Machine-learning estimates for known or invented materials

Compound; Space group; Method; r2SCAN electronic dielectric constant
Sr₂Y₂Si₂Pt₂S₁₁; P2₁, monoclinic; ML-r2SCAN; 6.04